- Pd(111) bonded to N-terminated Ta₂N(112̄1): ML-r2SCAN+rVV10 (remark: this method failed a lab check) work of separation 3.05 J m-2
- Cr(110) bonded to SnO₂(101): ML-r2SCAN+rVV10 (remark: this method failed a lab check) work of separation 3.72 J m-2